Machine-learning estimates, not calculations

## monoclinic HfO2, nearest-neighbour pair of one Cu atom in an interstitial position and substitutional Ta on the Hf site
estimated HSE06 results
remark: shallow levels aren't counted
thermodynamic 0/-1 level above the valence band: 4.84 eV